Compound  Symmetry  Case  Theory  Remark  Result
β-Al<sub>1.25</sub>In<sub>0.5</sub>Ga<sub>0.25</sub>O<sub>3</sub>/β-(Al<sub>0.75</sub>In<sub>0.25</sub>)<sub>2</sub>O<sub>3</sub> interface on β-Al<sub>1.5</sub>Ga<sub>0.5</sub>O<sub>3</sub>(010)  -  -  an ML model of a dielectric-dependent hybrid + SOC  this method failed a lab check  CBM of the second layer relative to the first layer 0.47 eV
Zn<sub>4</sub>V<sub>2</sub>O<sub>9</sub>  P2<sub>1</sub>  Mn<sub>Zn</sub> center  ML-hybrid DFT (HSE06)  further charges may be stable  transition level ε(+/0) measured from the VBM 1.72 eV
ordered AgIn<sub>0.5</sub>Ga<sub>0.5</sub>Se<sub>0.5</sub>S<sub>1.5</sub>  P1  -  ML-DFT (r2SCAN)  -  directionally averaged lattice thermal conductivity κ<sub>l</sub> at room temperature for a monoisotopic composition (Peierls–Boltzmann equation, r2SCAN) 0.63 W/mK
PdSbPb  Cmcm  (130) surface  an ML model of the study of adsorption in HSE06 (starting from r²SCAN's structures)  -  carbon adsorption energy calculated with the HSE06 hybrid functional 4.60 eV
FrHgF3  Pm-3m  (110) surface, from the bulk band edges  ML-hybrid DFT (HSE06)  -  ionization potential (IP) 7.67 eV
CaAg2S2  I-4  -  ML-r²SCAN and r²SCAN+rVV10  -  optical dielectric constant 6.06
BaSr7Co4Nb4O24  P-4  (111) surface  ML-DFT (r2SCAN)  -  specific surface energy 1.31 J/m^2
Sr3ZnGa3Sn2Pt3  P-1  -  ML-DFT (r2SCAN)  -  free-carrier plasma frequency 3.86 eV